These calculated values have been blurred a little, so none is exact

Interstitially diffusing P [+5] in rhombohedral LaAlO3 was studied in approximate HSE06 (remark: r2SCAN's barrier changed by +0.54 eV from the smaller supercell to the larger, so it may not be converged in the cell's size), where its rate-limiting migration barrier (in all three dimensions) equals 1.44 eV.

A complex of a calcium atom occupying an aluminum site and gallium at an aluminum site in α-Al2O3 (R-3c) was studied in approximate HSE06, where its association energy for Ca_Al(0) + Ga_Al(0) → Ca_Al–Ga_Al(0) equals -0.5 eV.

An In vacancy beside Sn at an In site in zinc-blende InP (F-43m) was studied in approximate HSE06 (remark: Sn_In–v_In(0) can rearrange into a lower defect; Sn_In–v_In can rearrange into a lower defect), where its E(0/-1) − E_VBM equals 0.66 eV.

A complex of one Si atom in place of a host C atom and Al at a site normally held by Si at nearest-neighbour separation in 4H-SiC was studied in approximate HSE06, where its stabilization energy of the pair in Al_Si(0) + Si_C(+1) → Al_Si–Si_C(+1) equals 1.33 eV.

Magnesium replacing a carbon atom next to oxygen substituting for carbon in diamond was studied in approximate HSE06, where its transition level above valence band (+2/+1) equals 0.12 eV.

Within approximate HSE06, Hf on Al's site next to Ti on Al's site in w-AlN is found to have a +2/+1 thermodynamic level (from VBM) of 2.7 eV.

Ge migration by the interstitial mechanism in ZrO2 (P21/c) (monoclinic, charge 0) was studied in approximate r2SCAN, where its migration enthalpy (within the (1 0 0) plane) equals 2.79 eV.

Within approximate HSE06, Ti substituting for Hf beside N substituting for O in hafnon, HfSiO4 is found to have a binding energy of the complex formed via N_O(0) + Ti_Hf(0) → N_O–Ti_Hf(0) of 0.16 eV.

The nearest-neighbour configuration of F at an interstitial site and Zr substituting for Hf in monoclinic HfO2 (P21/c) was studied in approximate HSE06 (remark: the host may rearrange around Zr_Hf–F_i(0); Zr_Hf–F_i can rearrange into a lower defect), where its 0/-1 charge-state transition energy above the VBM equals 1.28 eV.

Ga on In's site next to interstitial O in bixbyite In2O3 (Ia-3) was studied in approximate HSE06, where its energy gain upon Ga_In(0) + O_i(+1) → Ga_In–O_i(+1) equals 0.32 eV.

Be in place of one Ga atom next to O in place of one As atom in ZB GaAs was studied in approximate HSE06 (remark: the host may rearrange around Be_Ga–O_As(-2); the host may rearrange around O_As(-1)), where its binding energy (attraction positive) for Be_Ga(-1) + O_As(-1) → Be_Ga–O_As(-2) equals 0.09 eV.

Vacancy-mediated sulfur diffusion in Y2O3 (Ia-3) (bixbyite, on O's site, paired with a vacancy of O, charge +2) was studied in approximate r2SCAN, where its migration enthalpy (in all three dimensions) equals 2.84 eV.

Within approximate HSE06, Ge on Si's site next to interstitial O in α-quartz SiO2 is found to have a binding energy (positive if they attract) (Ge_Si(0) + O_i(0) → Ge_Si–O_i(0)) of 0.08 eV.